Estimates, from a fitted model

# ML-estimated Young's modulus [GPa]; ML-estimated hardness [HV]; ML-estimated thermal conductivity [W/(m K)]; ML-estimated highest zone-centre phonon frequency [cm-1]
Al4Se3S 49.0 224 6.0 470
BaB₂S₅ 38.0 291 1.90 870
Ta₀.₇₂Zr₀.₂₈N 451 2272 30.7 630
RbCoPO₄ 57 476 2.15 1100
NbAl3Fe2Cu9 178 593 14.8 340
Ta₀.₄Mo₀.₆C₀.₉₉ 484 1799 27.9 700
SbRhO 216 1320 9.2 460
Ga(FeO)2 156 711 6.8 570